Machine-learning estimates for materials that may not exist.

Y5Sn3/α-Ga2O3(0001) interface / ML-r2SCAN with HSE06 band edges (remark: this method failed a lab check) / electron barrier 0.1 eV
AuZn/diamond(001) interface / ML-r2SCAN with HSE06 band edges (remark: this method failed a lab check) / electron barrier 4.7 eV
Cu3Se2/Ge(110) interface / ML-r2SCAN with HSE06 band edges (remark: this method failed a lab check) / electron barrier 0.5 eV
CuZn/3C-SiC(001) interface / ML-r2SCAN with HSE06 band edges (remark: this method failed a lab check) / electron barrier 0.5 eV